Estimated by a model fitted to DFT

crystal; space group; case; theory; result
InGaZnO4; P2/m, No. 10; Be–Sc complex (Be_{Ga}–Sc_{Ga}), an ordered alloy; ML-HSE06; pair binding energy (EF at the VBM, > 0 is attractive) 0.19 eV
monoclinic HfO2; P2_1/c, No. 14; Lu–Ni complex (Lu_{Hf}–Ni_{i}); ML-predicted HSE06; pair binding energy (Lu_{Hf}[-] + Ni_{i}[-] -> (Lu_{Hf}-Ni_{i})[2-], > 0 is attractive) 0.04 eV
AlN; -; As–Mn complex (As_{N}–Mn_{Al}); estimated HSE06; pair binding energy (EF at the VBM, > 0 is attractive) -0.39 eV
α-quartz SiO2; -; Cu–K complex (Cu_{i}–K_{i}); ML-HSE06; pair binding energy (neutral pair from neutral constituents, > 0 is attractive) 4.17 eV